Predictions of a model fitted to DFT for possibly hypothetical materials

Q: What does ML-r2SCAN give for amorphous In32Ta27Ge27W14 oxide (remark: a learned potential made the glass)?
A: The dielectric constant κ (static) is 12.8.

Task: estimate the ML-r2SCAN result for glassy HfN (atomic ratio Hf:N = 99:1, mass density 2.368 g cm⁻³) (remark: a learned potential made the glass).
Answer: dielectric constant κ (static) 16.6

Task: estimate the ML-r2SCAN result for amorphous Si89Fe11 oxynitride with 66% N (remark: a learned potential made the glass).
Answer: dielectric constant κ (static) 7.8

Q: What does ML-r2SCAN give for amorphous Sn57Si20Ga17Al6 oxide (remark: a learned potential made the glass)?
A: The dielectric constant κ (static) is 11.5.

Q: What does ML-r2SCAN give for amorphous Ti58In29W13 oxide (remark: a learned potential made the glass)?
A: The dielectric constant κ (static) is 23.2.

Q: What does ML-r2SCAN give for glassy Al–Ta–O–N (26.1 at.% Al, 11.7 at.% Ta, 49.8 at.% O and 12.4 at.% N) (remark: a learned potential made the glass)?
A: The dielectric constant κ (static) is 12.7.

Q: What does ML-r2SCAN give for glassy SiSe (atomic ratio Si:Se = 32:68) (remark: a learned potential made the glass)?
A: The dielectric constant κ (static) is 5.74.

Task: estimate the ML-r2SCAN result for glassy HfAsSe (atomic ratio Hf:As:Se = 16:11:73) (remark: a learned potential made the glass).
Answer: dielectric constant κ (static) 12.9

Q: What does ML-r2SCAN give for amorphous In40As33La27 oxide (remark: a learned potential made the glass)?
A: The dielectric constant κ (static) is 15.6.

Task: estimate the ML-r2SCAN result for glassy Y–Hf–Al–O (14.2 at.% Y, 13.4 at.% Hf, 9.7 at.% Al and 62.7 at.% O) (remark: a learned potential made the glass).
Answer: dielectric constant κ (static) 16.6

Q: What does ML-r2SCAN give for glassy NbSeS (atomic ratio Nb:Se:S = 39:54:7) (remark: a learned potential made the glass)?
A: The dielectric constant κ (static) is 17.4.

Q: What does ML-r2SCAN give for amorphous Hf75N25 oxide (remark: a learned potential made the glass)?
A: The dielectric constant κ (static) is 17.9.

Q: What does ML-r2SCAN give for glassy Zn–Sn–Al–O (35.6 at.% Zn, 7.3 at.% Sn, 2.7 at.% Al and 54.3 at.% O) (remark: a learned potential made the glass)?
A: The dielectric constant κ (static) is 13.1.

Q: What does ML-r2SCAN give for amorphous Ti65Zr20Ta15 oxide (remark: a learned potential made the glass)?
A: The dielectric constant κ (static) is 27.4.

Task: estimate the ML-r2SCAN result for glassy MgTeSe (atomic ratio Mg:Te:Se = 23:37:40) (remark: a learned potential made the glass).
Answer: dielectric constant κ (static) 20.2

Task: estimate the ML-r2SCAN result for glassy GeSbSe (atomic ratio Ge:Sb:Se = 23:30:47) (remark: a learned potential made the glass).
Answer: dielectric constant κ (static) 23.9

Q: What does ML-r2SCAN give for Ti₀.₃Si₀.₁₇Te₀.₁₉Se₀.₃₄ glass (remark: a learned potential made the glass)?
A: The dielectric constant κ (static) is 16.3.

Q: What does ML-r2SCAN give for glassy GeSiTe (atomic ratio Ge:Si:Te = 14:44:42) (remark: a learned potential made the glass)?
A: The dielectric constant κ (static) is 15.1.

Q: What does ML-r2SCAN give for glassy Zr–Nb–Si–Sr–O (19.3 at.% Zr, 8.5 at.% Nb, 2.6 at.% Si, 2.3 at.% Sr and 67.3 at.% O) (remark: a learned potential made the glass)?
A: The dielectric constant κ (static) is 20.5.

Q: What does ML-r2SCAN give for glassy Al–Lu–Si–O (14.7 at.% Al, 12.1 at.% Lu, 11 at.% Si and 62.2 at.% O) (remark: a learned potential made the glass)?
A: The dielectric constant κ (static) is 8.9.

Task: estimate the ML-r2SCAN result for glassy In–Ga–Zn–P–O (22.8 at.% In, 9.8 at.% Ga, 6.5 at.% Zn, 1.6 at.% P and 59.3 at.% O) (remark: a learned potential made the glass).
Answer: dielectric constant κ (static) 14.2

Q: What does ML-r2SCAN give for amorphous Se80Pb20 oxide (remark: a learned potential made the glass)?
A: The dielectric constant κ (static) is 12.3.

Q: What does ML-r2SCAN give for glassy Hf–Ba–O (28.6 at.% Hf, 7.1 at.% Ba and 64.3 at.% O) (remark: a learned potential made the glass)?
A: The dielectric constant κ (static) is 17.1.

Q: What does ML-r2SCAN give for glassy Si–W–B–Ge–O (13.1 at.% Si, 9.6 at.% W, 5.9 at.% B, 2.5 at.% Ge and 68.9 at.% O) (remark: a learned potential made the glass)?
A: The dielectric constant κ (static) is 5.56.